# Machine-learning estimates for possibly hypothetical materials

Q: What does ML-r²SCAN+rVV10 with HSE06 band edges give for the Fm3̄m Al(100)/Fd3̄m Gd₂Ti₂O₇(100) interface (remark: this method failed a lab check; 4f levels left out)?
A: The electron injection barrier is 0.5 eV.

Q: What does ML-r²SCAN+rVV10 with HSE06 band edges give for the Fm3̄m Ni(100)/R3̄m KLaO₂(0001) interface (remark: this method failed a lab check)?
A: The electron injection barrier is 4.3 eV.

Q: What does ML-r²SCAN+rVV10 with HSE06 band edges give for the Cmcm TaB(001)/Ibam SiS₂(010) interface (remark: this method failed a lab check)?
A: The electron injection barrier is 1.4 eV.

Q: What does ML-r²SCAN+rVV10 with HSE06 band edges give for P4/mmm FeNi(100) on P42/mnm TiO2(110) (remark: this method failed a lab check)?
A: The electron injection barrier is 0.5 eV.